Neural-network predictions for known or invented materials.

| formula | symmetry | case | functional | remark | result |
|---|---|---|---|---|---|
| TbMoO4Br | P-1 | - | ML-G0W0 with spin-orbit coupling | 4f levels left out | predicted band gap 4.16 eV |
| Ba3P2O8(0001)/YF3(010) interface | - | - | ML-r²SCAN+rVV10 with HSE06 band edges | - | valence offset (film less substrate) 4.80 eV |
| BaMgCdTe3 | Cc | (010) surface | ML-r²SCAN+rVV10 | - | surface energy 0.44 J/m2 |
| B0.52Fe0.23Co0.17Hf0.08 glass | - | - | ML-r2SCAN meta-GGA | a learned potential made the glass | density 8.00 g/cm³ |
| Al(100)/single-layer WSSe (S side down) contact | - | - | ML-r²SCAN+rVV10 with HSE06 band edges | this method failed a lab check | electron barrier 0.51 eV |
| KHoS2(10-14)/AlInP2(100) [zincblende (110)] interface | - | - | ML-r²SCAN+rVV10 with HSE06 band edges | 4f levels left out | valence offset (film less substrate) -1.04 eV |
| BaHf0.25Ge0.75O3/YGa0.25Lu0.75O3 on LaScO3(001) | - | - | an ML model of a dielectric-dependent hybrid + SOC | this method failed a lab check | hole barrier from the first layer into the second -0.43 eV |
| amorphous Si60La27Ta13 oxide | - | - | ML-r2SCAN meta-GGA | a learned potential made the glass | formation energy -3.15 eV/atom |
| MgTa2O6 | C2/c | - | ML-r2SCAN meta-GGA | - | static dielectric constant 17.6 |
| K2Mg4In3Pt7 | Pm | - | ML-r2SCAN meta-GGA | - | phonon-limited resistivity at 300 K 17.1 μΩ cm |
| Rh(111) bonded to WC-ended W2C(110) (ζ-Fe2N structure) | - | - | ML-r²SCAN+rVV10 | this method failed a lab check | work of separation 4.89 J/m² |
| interface of AlGaN (Al content 31.25%) with HgO on a (0001) GaN substrate | - | - | ML-HSE06 + SOC | this method failed a lab check | electron barrier from the first layer into the second -1.52 eV |
| Si0.95Y0.05O1.98 glass | - | - | ML-r2SCAN meta-GGA | a learned potential made the glass | formation energy -2.95 eV/atom |
| AlV6Ga2 | P2/c | - | ML-r²SCAN, from the Fermi surface | - | mean plasma frequency 1.71 eV |
| CoZr(SeO4)3 | P2_12_12_1 | - | ML-HSE06 hybrid DFT | - | electronic permittivity 2.88 |
| Cs3AlP2 | P2_1/c | substitutional magnesium impurity at the aluminum site | ML-HSE06 hybrid DFT | further charges may be stable | transition level above valence band (+1/0) 0.27 eV |